# Predictions of a model fitted to DFT for known or invented materials

Task: estimate the ML-r2SCAN+rVV10 result for monolayer WSi2N4 on Pd(111).
Answer: unrelaxed separation energy per unit area 0.6 J m⁻²

Q: What does ML-r2SCAN+rVV10 give for the WSi₂ (110)/monolayer phosphorene contact?
A: The unrelaxed separation energy per unit area is 1.9 J m⁻².

Q: What does ML-r2SCAN+rVV10 give for monolayer PtS2 on Mo(111)?
A: The unrelaxed separation energy per unit area is 4.4 J m⁻².

Task: estimate the ML-r2SCAN+rVV10 result for the HfSiS/monolayer MoTe₂ contact.
Answer: unrelaxed separation energy per unit area 0.3 J m⁻²

Q: What does ML-r2SCAN+rVV10 give for monolayer MoSSe (S side down) on Ir(100)?
A: The unrelaxed separation energy per unit area is 1.9 J m⁻².

Q: What does ML-r2SCAN+rVV10 give for the Ni (100)/monolayer GeSe contact?
A: The unrelaxed separation energy per unit area is 3.5 J m⁻².

Q: What does ML-r2SCAN+rVV10 give for the Ru (0001)/monolayer MoS₂ contact?
A: The unrelaxed separation energy per unit area is 1.7 J m⁻².

Q: What does ML-r2SCAN+rVV10 give for monolayer h-BN on Ti(11-20)?
A: The unrelaxed separation energy per unit area is 1.4 J m⁻².

Task: estimate the ML-r2SCAN+rVV10 result for monolayer InSe on Rh(110).
Answer: unrelaxed separation energy per unit area 2.0 J m⁻²

Q: What does ML-r2SCAN+rVV10 give for the NiTe₂/monolayer BiOI contact?
A: The unrelaxed separation energy per unit area is 0.2 J m⁻².

Q: What does ML-r2SCAN+rVV10 give for the Ir (100)/monolayer WSSe (Se side down) contact?
A: The unrelaxed separation energy per unit area is 1.4 J m⁻².

Q: What does ML-r2SCAN+rVV10 give for the AuAl₂ (111)/monolayer PdSe₂ contact?
A: The unrelaxed separation energy per unit area is 2.1 J m⁻².

Task: estimate the ML-r2SCAN+rVV10 result for monolayer InSe on As(01-12).
Answer: unrelaxed separation energy per unit area 0.3 J m⁻²

Q: What does ML-r2SCAN+rVV10 give for the TiN (110)/monolayer WSSe (S side down) contact?
A: The unrelaxed separation energy per unit area is 1.2 J m⁻².

Task: estimate the ML-r2SCAN+rVV10 result for the Ag (100)/monolayer BiOI contact.
Answer: unrelaxed separation energy per unit area 0.5 J m⁻²

Q: What does ML-r2SCAN+rVV10 give for the TiS₂/monolayer h-BN contact?
A: The unrelaxed separation energy per unit area is 0.3 J m⁻².

Q: What does ML-r2SCAN+rVV10 give for the Pt (111)/monolayer GaS contact?
A: The unrelaxed separation energy per unit area is 0.8 J m⁻².

Q: What does ML-r2SCAN+rVV10 give for monolayer MoS2 on NbSe2?
A: The unrelaxed separation energy per unit area is 0.3 J m⁻².

Q: What does ML-r2SCAN+rVV10 give for monolayer MoSSe (Se side down) on Ti2CCl2?
A: The unrelaxed separation energy per unit area is 0.3 J m⁻².

Task: estimate the ML-r2SCAN+rVV10 result for the Pd (111)/monolayer GeS contact.
Answer: unrelaxed separation energy per unit area 2.3 J m⁻²

Task: estimate the ML-r2SCAN+rVV10 result for the Ti (11-20)/monolayer MoS₂ contact.
Answer: unrelaxed separation energy per unit area 4.6 J m⁻²

Q: What does ML-r2SCAN+rVV10 give for the Al (100)/monolayer PdSe₂ contact?
A: The unrelaxed separation energy per unit area is 3.7 J m⁻².

Q: What does ML-r2SCAN+rVV10 give for the Cu (110)/monolayer TiS₃ contact?
A: The unrelaxed separation energy per unit area is 1.5 J m⁻².

Q: What does ML-r2SCAN+rVV10 give for monolayer MoS2 on Td-WTe2?
A: The unrelaxed separation energy per unit area is 0.3 J m⁻².